Surrogate-model predictions for real and hypothetical materials

Pd12Al3Ge (P4/mmm) was studied in ML-DFT (r2SCAN), where its optical reflectivity R at 450 nm equals 62.4 %.
Within ML-DFT (r2SCAN), La12Sb2TeP2SeS6 (Pna2_1, orthorhombic) is found to have a magnetization M of 0.000 μ_B/atom.